Al₂CTe (I-42d, No. 122), B interstitial defect (Bᵢ) by ML-r2SCAN, against HSE06's band edges => energy separation between the deepest defect level and the nearest band edge 0.462 eV
CoPt₃Al₄ (P4/mmm, No. 123) by ML-DFT (r2SCAN) => spin-wave bandwidth 277 meV
Hf₃Zr₃NiBi₂ (P-62m, No. 189) by ML-DFT (r2SCAN) => Young's modulus (Y) 169 GPa
NdGa3(AcO3)4 (P-1) by ML-hybrid DFT (HSE06) => clamped-ion polarisability 34.6 Å³ per formula unit
Ge₂₈H₂₄N₆ (P-1, No. 2) by ML-r2SCAN+rVV10 => valence-band separation Ev1 − Ev2 0.140 eV
BaNi₂Au (R-3m, No. 166) by ML-DFT (r2SCAN) => daylight transmittance of a 10 nm film 32.3 %
HfCuBi (F-43m, No. 216) by ML-DFT (r2SCAN) => density of states at the Fermi level 0.229 per eV per atom
CuMg₆CaO₈ (P4/mmm, No. 123) by ML-DFT (r2SCAN) => longitudinal speed of sound 8.81 km/s
Sb₂S₂O (P2₁/c, No. 14), T/K = 300 by ML-r2SCAN+rVV10 => CV/V 1.63 MJ/(m³ K)
YPdZnSi₂ (I-4m2, No. 119) by ML-DFT (r2SCAN) => wavelength of the dip in R(λ) 535 nm
YIn(AsO₄)₂ (I-4m2, No. 119) by ML-DFT (r2SCAN) => vm 3.74 km/s
La₂₁Fe₂NiF₃₆ (R-3, No. 148) by ML-r2SCAN+rVV10 => magnetic moment 0.009 Bohr magnetons per atom